Estimated by a model fitted to DFT

ML-predicted r2SCAN+rVV10 predicts that NbAs(103) on top of K2PtCl4(100) (remark: this method failed a lab check: work of separation) has a W_sep of 0.25 J m⁻².
ML-predicted r2SCAN+rVV10 gives Au(111) on top of Ru4Si3(010) a W_sep of 2.73 J m⁻².
ML-predicted r2SCAN+rVV10 predicts that rhombohedral LaAlO3(10-14) on top of SrMnO3(110) has a W_sep of 3.6 J m⁻².
ML-predicted r2SCAN+rVV10 gives bcc W(110) on top of PbBr2(001) (remark: this method failed a lab check: work of separation) a W_sep of 1 J m⁻².